Estimated by a model fitted to DFT

Crystal	Theory	Remark	Ideal work of separation [J/m²]
film of tetragonal Hf5Te4(100) on monoclinic Gd3BiO3(20-1)	estimated r2SCAN+rVV10	this method failed a lab check: work of separation	1.58